Machine-learning estimates, not calculations

MoTe₂(001) [P2₁/m] on top of Hf₅Ge₃(101̄1) [P6₃/mcm]; surrogate r2SCAN+rVV10; work of interfacial separation 1.56 J/m^2
Sr₂Nb₂O₇(010) [Cmc2₁] on top of KTbS₂(101̄4) [R3̄m]; surrogate r2SCAN+rVV10; work of interfacial separation 0.69 J/m^2
AlTi₄N₃(0001) [P6₃/mmc] on top of WSe₂(0001) [P6₃/mmc]; surrogate r2SCAN+rVV10 (remark: this method failed a lab check: work of separation); work of interfacial separation 1.68 J/m^2
PdGe(111) [Pnma] on top of Nb₅B₆(010) [Cmmm]; surrogate r2SCAN+rVV10; work of interfacial separation 3.58 J/m^2
Fm-3m KBr(100) on Pm-3m BaZrO3(110); surrogate r2SCAN+rVV10; work of interfacial separation 0.42 J/m^2
I4/mcm Ta2Ni(110) on I41md NbAs(001); surrogate r2SCAN+rVV10; work of interfacial separation 4.94 J/m^2
ZrGe₂(001) [Cmcm] on top of GaP(110) [F4̄3m]; surrogate r2SCAN+rVV10 (remark: this method failed a lab check: work of separation); work of interfacial separation 1.13 J/m^2
TaON(100) [P2₁/c] on top of SrO(100) [Fm3̄m]; surrogate r2SCAN+rVV10; work of interfacial separation 1.02 J/m^2
Mo(110) [Im3̄m] on top of Bi₂Al₄O₉(001) [Pbam]; surrogate r2SCAN+rVV10 (remark: this method failed a lab check: work of separation); work of interfacial separation 1.71 J/m^2
Fm-3m Co(100) on Cmcm LaRh(111); surrogate r2SCAN+rVV10; work of interfacial separation 2.9 J/m^2
Y₂C₃(100) [I4̄3d] on top of ZrGe(110) [Pnma]; surrogate r2SCAN+rVV10; work of interfacial separation 2.1 J/m^2
orthorhombic perovskite-type LaGaO₃(120) with an Au(111) overlayer; surrogate r2SCAN+rVV10 (remark: this method failed a lab check: a work of adhesion's change between two substrates); work of separation (WoS) 0.87 J/m^2
Na₂PtO₂(011) [Immm] on top of Sc₂S₃(001) [Fddd]; surrogate r2SCAN+rVV10; work of interfacial separation 0.98 J/m^2
RuB₂(100) [Pmmn] on top of CrB₄(100) [Pnnm]; surrogate r2SCAN+rVV10; work of interfacial separation 4.21 J/m^2
TiC(100) [Fm3̄m] on top of NiSb(101̄1) [P6₃/mmc]; surrogate r2SCAN+rVV10; work of interfacial separation 2.1 J/m^2
YSi₂(101̄0) [P6/mmm] on top of HfH₂(101) [I4/mmm]; surrogate r2SCAN+rVV10; work of interfacial separation 2.11 J/m^2
SiC(110) (zinc blende type) with a Pt₃Sn(111) overlayer; surrogate r2SCAN+rVV10 (remark: this method failed its lab check); work of separation (WoS) 3.28 J/m^2
P6/mmm NdGa2(10-12) on I4/mmm Gd2BiO2(001); surrogate r2SCAN+rVV10; work of interfacial separation 2.39 J/m^2
I41md TaAs(101) on R-3m KTbS2(0001); surrogate r2SCAN+rVV10 (remark: this method failed a lab check: work of separation); work of interfacial separation 0.35 J/m^2
YbHg(110) [Pm3̄m] on top of AlGaN₂(110) [Pmc2₁] [wurtzite (10-10)]; surrogate r2SCAN+rVV10 (remark: this method failed a lab check: work of separation); work of interfacial separation 2.4 J/m^2
FeRh(100) [Pm3̄m] on top of YCu₅(101̄0) [P6/mmm]; surrogate r2SCAN+rVV10; work of interfacial separation 3.45 J/m^2
BaMg₂Sb₂(0001) [P3̄m1] on top of As₂Te₃(001) [C2/m]; surrogate r2SCAN+rVV10; work of interfacial separation 0.46 J/m^2
IrGe₄(0001) [P3₁21] on top of CoSi(111) [P2₁3]; surrogate r2SCAN+rVV10; work of interfacial separation 3.78 J/m^2
R32 Ni3Se2(10-11) on Fm-3m SrF2(111); surrogate r2SCAN+rVV10 (remark: this method failed a lab check: work of separation); work of interfacial separation 0.34 J/m^2